formula & space group & functional & longitudinal sound velocity [km s⁻¹] \\
\hline
iron tin antimonide Fe₁₄SnSb & Pmma & ML-r²SCAN & 5.18 \\
Th2Cr2C3 & C2/m & ML-r²SCAN & 5.15 \\
Sc₁₅Fe₂Ir₃Rh₁₂ intermetallic & Pm & ML-r²SCAN & 5.38 \\
calcium aluminum antimonide Ca₆Al₂Sb & Immm & ML-r²SCAN & 4.78 \\
Ba₈Cd₂Au intermetallic & C2/m & ML-r²SCAN & 2.10 \\
FeCo2Ga5 & Fmm2 & ML-r²SCAN & 5.06 \\
KNaHfGeO₅ & P2₁ & ML-r²SCAN & 5.11 \\
Ho₂VPbAuS₆ & Pnma & ML-r²SCAN & 3.72 \\
niobium aluminum iron silicide Nb₄AlFeSi₂ & Cmcm & ML-r²SCAN & 6.60 \\
Sn₃Te₂Se & P3m1 & ML-r2SCAN+rVV10 & 3.33 \\
CuVTeO6 & P-31c & ML-r²SCAN & 5.29 \\
Mg₅Ga₄Sn intermetallic & P4/mmm & ML-r²SCAN & 4.20 \\
Nd₂SiO₄(CN₂) & P-1 & ML-r²SCAN & 5.73 \\
Sr5Hf4Se13 & Pmm2 & ML-r2SCAN+rVV10 & 3.72 \\
Ca3SnBi2P & Cmme & ML-r2SCAN+rVV10 & 3.64 \\
Mg₇In₂Ga₃Cu₃ intermetallic & R3m & ML-r²SCAN & 4.55 \\
platinum selenide Pt₃Se₂ & R3m & ML-r2SCAN+rVV10 & 3.79 \\
LaGe2 & I41/amd & ML-r²SCAN & 3.72 \\
ordered SiMo₀.₅W₀.₅O₅ & R3m & ML-r²SCAN & 5.33 \\
LiAl₂AgSn₂S₈ & Imma & ML-r²SCAN & 5.46 \\
Cd₅Si₃F & I4/mcm & ML-r²SCAN & 3.94 \\
LaNiRhCo intermetallic & F-43m & ML-r²SCAN & 4.09 \\
Ti₄CoZn intermetallic & P4/mmm & ML-r²SCAN & 6.22 \\
plutonium oxide PuO₂ & P2₁/c & ML-r²SCAN & 4.79 \\